Properties predicted by machine learning for possibly hypothetical materials (not calculations):

Formula & Space group & System & Functional & Remark & Result \\
\hline
Y2TaTe5 & P-1 & - & ML-r2SCAN+rVV10 & - & lowest unscreened intraband plasma energy over electric-field directions 0.9 eV \\
cubic Ra$_2$AgIO$_6$ & Fm$\bar{3}$m & V$_{Ra}$, at the allowed chemical potentials that minimize its formation energy & ML-r2SCAN with HSE06 band edges & further charges may be stable & defect formation energy ΔH$_D$,q (q = 0, E$_F$ = E$_V$) 3.7 eV \\
triclinic Ge$_{16}$H$_{15}$BrN$_2$OTa$_2$ & P$\bar{1}$ & - & ML-r2SCAN+rVV10 shifted to the HSE06 gap & - & refractive index at 589 nm 3.3 \\
P-6m2 WC(10-10) on R-3m TlSbTe2(10-14) & - & - & ML-r2SCAN+rVV10 & - & interfacial dipole 1.2 eV \\